Values estimated by a neural network for known or invented materials (not simulated directly)

Q: What does ML-DFT (r2SCAN) give for trigonal Au3Sn12Ba4S16 (P3m1)?
A: The K0 is 40 GPa.

Q: What does ML-DFT (r2SCAN) give for tetragonal Al37Zn3Tc11W9 (P4)?
A: The K0 is 182 GPa.

Task: estimate the ML-r2SCAN+rVV10 result for monoclinic HgCd2O3HBr (C2/m).
Answer: K0 42 GPa

Q: What does ML-DFT (r2SCAN) give for tetragonal Ga2B (I4/mmm)?
A: The K0 is 94 GPa.

Task: estimate the ML-r2SCAN+rVV10 result for Cs7NaGe2Se8 (P-43n).
Answer: K0 17 GPa

Q: What does ML-DFT (r2SCAN) give for orthorhombic Ti2BiKO6 (Pma2)?
A: The K0 is 69 GPa.

Q: What does ML-DFT (r2SCAN) give for tetragonal AlNi7 (I4/mmm)?
A: The K0 is 208 GPa.

Task: estimate the ML-r2SCAN+rVV10 result for CoCa7P8 (P-1).
Answer: K0 62 GPa

Q: What does ML-r2SCAN+rVV10 give for rhombohedral YNa2KI6 (R3)?
A: The K0 is 14 GPa.

Q: What does ML-DFT (r2SCAN) give for NbRuNiPt5 (P4/mmm)?
A: The K0 is 263 GPa.

Task: estimate the ML-r2SCAN+rVV10 result for orthorhombic ScMgPo3 (Pnma).
Answer: K0 38 GPa

Q: What does ML-r2SCAN+rVV10 give for orthorhombic H2HgSBr2 (Cmc21)?
A: The K0 is 14 GPa.

Task: estimate the ML-r2SCAN+U+rVV10 result for PdTc2F12 (P-1).
Answer: K0 28 GPa

Q: What does ML-r2SCAN+rVV10 give for orthorhombic CdLuBaPSe2 (Cmcm)?
A: The K0 is 52 GPa.

Task: estimate the ML-DFT (r2SCAN) result for K4Y3Mg5Zn3Sn2 (Pnma).
Answer: K0 23 GPa

Task: estimate the ML-r2SCAN+rVV10 result for GeSi2Se6 (P21/c).
Answer: K0 20 GPa